Estimated by a model fitted to DFT

HfZrO4 [Pc], Fe on Zr's site next to Y on Zr's site, an ordered alloy
functional: ML-predicted HSE06
binding energy (positive if they attract) (Fe_Zr(-1) + Y_Zr(-1) → Fe_Zr–Y_Zr(-2)): -0.09 eV

polar orthorhombic HfO2, W_Hf substitutional defect adjacent to Fe on the Hf sublattice
functional: ML-HSE06
remark: shallow levels aren't counted
transition level above valence band (+3/+2): 0.53 eV

ZnO [P63mc], I migration by the vacancy mechanism, wurtzite, on O's site, paired with a vacancy of O, charge +1
functional: estimated r2SCAN
migration barrier: 2.76 eV

SiC [P63mc], migration of interstitial Co, 4H, charge +1
functional: ML-estimated r2SCAN
energy barrier for diffusion (excluding formation): 2.23 eV

zinc-blende SiGe [F-43m], N substituting for Si next to a N atom at an interstitial site, an ordered alloy
functional: ML-estimated HSE06
remark: shallow levels aren't counted
CBM-referenced depth of ε(0/-2): 0.01 eV

wurtzite AlN [P63mc], In on Al's site next to O on N's site
functional: ML-HSE06
remark: shallow levels aren't counted
(+1/-1) level measured from the valence band maximum: 4.61 eV

bixbyite In2O3, first-neighbour pair formed by Ni at an interstitial site and the C_O substitutional defect
functional: ML-predicted HSE06
binding energy associated with C_O(+5) + Ni_i(+2) → C_O–Ni_i(+7): -2.69 eV

α-Al2O3 [R-3c], K on Al's site next to a vacancy of Al
functional: estimated HSE06
remark: shallow levels aren't counted
(-1/-2) level measured from the valence band maximum: 2.3 eV

zinc-blende GaP [F-43m], selenium at a phosphorus site paired with silicon in place of one gallium atom
functional: ML-estimated HSE06
remark: shallow levels aren't counted
thermodynamic charge transition level (+2/0) from the valence band: 2.01 eV

diamond cubic Si [Fd-3m], Ge atom occupying a Si site paired with La in place of one Si atom
functional: surrogate HSE06
binding energy (attraction positive) for Ge_Si(0) + La_Si(-1) → Ge_Si–La_Si(-1): 0.06 eV

wurtzite GaN, Y on Ga's site next to interstitial Co
functional: surrogate HSE06
binding energy evaluated at the valence band's top: 0.22 eV

diamond-cubic Ge, Ge vacancy immediately neighbouring Ag substituting for Ge
functional: estimated HSE06
remark: shallow levels aren't counted
E(-1/-2) − E_VBM: 0.46 eV

zircon, ZrSiO4, C on O's site next to Y on Si's site
functional: estimated HSE06
binding energy (positive if they attract) (C_O(+6) + Y_Si(-1) → C_O–Y_Si(+5)): 4.35 eV

SnO2, interstitial Br atoms in charge state -1, rutile
functional: ML-estimated HSE06
migration barrier: 0.33 eV

BAs [F-43m], beryllium migration by the vacancy mechanism, zinc-blende, on B's site, paired with a vacancy of B, charge 0
functional: estimated r2SCAN
activation energy for migration: 3.37 eV

monoclinic ZrO2 [P21/c], Cu_i defect adjacent to the H_i defect
functional: ML-predicted HSE06
remark: shallow levels aren't counted
+3/+2 level below the conduction band minimum: 3.13 eV